Estimates for ideal, clean interfaces

surrogate r2SCAN+rVV10 run on R-3m Ba2NF(0001)/I4/mmm Rb2HgO2(001) finished: interface separation energy = 0.2 J/m^2
surrogate r2SCAN+rVV10 run on Fm-3m Au(111)/R3m KNO3(11-20) (remark: this method failed a lab check: work of separation) finished: interface separation energy = 0.4 J/m^2
surrogate r2SCAN+rVV10 run on P63/mmc Tl(10-10)/Fd-3m Ge(100) (remark: this method failed a lab check: work of separation) finished: interface separation energy = 1.16 J/m^2
surrogate r2SCAN+rVV10 run on P6/mmm LaGa2(10-11)/R-3m CdCN2(01-12) (remark: this method failed a lab check: work of separation) finished: interface separation energy = 1.15 J/m^2
surrogate r2SCAN+rVV10 run on Fddd TiSi2(001) on P63/mmc Li3P(0001) (remark: this method failed a lab check: work of separation) finished: interface separation energy = 0.88 J/m^2
surrogate r2SCAN+rVV10 run on Fm-3m PbS(100)/P4/nmm AgLaOS(001) finished: interface separation energy = 1.13 J/m^2
surrogate r2SCAN+rVV10 run on Pm-3n V3Ge(110)/Pnma LaInO3(100) (remark: this method failed a lab check: work of separation) finished: interface separation energy = 3.13 J/m^2
surrogate r2SCAN+rVV10 run on Pm-3m ScAl3(100)/Pnma SrHfO3(010) (remark: this method failed a lab check: work of separation) finished: interface separation energy = 1.76 J/m^2
surrogate r2SCAN+rVV10 run on Pnma PtSi(100)/C2/m AlNbO4(001) (remark: this method failed a lab check: work of separation) finished: interface separation energy = 1.09 J/m^2
surrogate r2SCAN+rVV10 run on Pm-3m TlCl(100) on I4/mmm Sr3Ti2O7(001) finished: interface separation energy = 0.43 J/m^2
surrogate r2SCAN+rVV10 run on Cmcm TiSi2(010)/P63mc CuI(11-20) (remark: this method failed a lab check: work of separation) finished: interface separation energy = 1.19 J/m^2
surrogate r2SCAN+rVV10 run on P63mc MoN(11-20)/P63/mmc V2AlC(0001) finished: interface separation energy = 5.16 J/m^2
surrogate r2SCAN+rVV10 run on Pt(111) on NbSi2(0001) (C40 structure) (remark: this method has passed no lab check, and failed one on pairs that react) finished: work of interfacial separation per unit area = 4.39 J/m^2
surrogate r2SCAN+rVV10 run on P4/mmm TlAlF4(001)/Pmc21 ScAlN2(010) [wurtzite (10-10)] finished: interface separation energy = 0.64 J/m^2
surrogate r2SCAN+rVV10 run on Cmcm ScGe2(010)/P63/mcm Zr5Al3C(10-10) finished: interface separation energy = 3.52 J/m^2
surrogate r2SCAN+rVV10 run on Fm-3m NaI(110)/F-43m ZnS(110) finished: interface separation energy = 0.36 J/m^2
surrogate r2SCAN+rVV10 run on P63/mmc Be(10-11)/P63mc GaN(10-10) (remark: this method failed a lab check: work of separation) finished: interface separation energy = 2.13 J/m^2
surrogate r2SCAN+rVV10 run on R-3m B13C2(0001)/P4/mmm TiAlN2(001) [rock salt (100)] finished: interface separation energy = 2.68 J/m^2
surrogate r2SCAN+rVV10 run on P-3m1 HfTe2(0001)/Pnnm Bi2O2S(021) (remark: this method failed a lab check: work of separation) finished: interface separation energy = 0.31 J/m^2
surrogate r2SCAN+rVV10 run on I41/amd Mo2N(001)/P42/nmc HgI2(001) (remark: this method failed a lab check: work of separation) finished: interface separation energy = 1.66 J/m^2
surrogate r2SCAN+rVV10 run on F-43m TmNiSb(110)/P21/c TaON(100) finished: interface separation energy = 1.53 J/m^2
surrogate r2SCAN+rVV10 run on Pmmn TaNi3(001)/P-3m1 Sc2C(0001) finished: interface separation energy = 3.84 J/m^2
surrogate r2SCAN+rVV10 run on Ibam SiSe2(010)/Pnnm CaCl2(010) finished: interface separation energy = 0.22 J/m^2
surrogate r2SCAN+rVV10 run on I4/mmm NbGa3(101)/P4/mbm Nb3Si2(100) finished: interface separation energy = 3.66 J/m^2